Neural-network predictions for known or invented materials (not simulated directly):

* monoclinic SiNCl (No. 6), (011) surface: ML-r2SCAN+rVV10 ionization potential 7.55 eV
* cubic Cs₂NiFe(CN)₆ (No. 225), (100) surface: ML-r2SCAN meta-GGA ionization potential 5.82 eV
* H3N (Pm-3n), (110) surface: ML-r2SCAN meta-GGA ionization potential 6.38 eV
* orthorhombic CsMgAlAs₂ (No. 62), (112) surface: ML-r2SCAN+rVV10 ionization potential 3.75 eV
* Cs2LiBiCl6 (Fm-3m), (111) surface: ML-r2SCAN+rVV10 ionization potential 6.13 eV
* tetragonal CO₂ (No. 122), (100) surface: ML-r2SCAN meta-GGA ionization potential 9.30 eV
* Ra4CuAsS3 (P63/mmc), (10-10) surface: ML-r2SCAN+rVV10 ionization potential 2.76 eV
* ZnIr2S4 (Pnma), (101) surface: ML-r2SCAN meta-GGA ionization potential 5.03 eV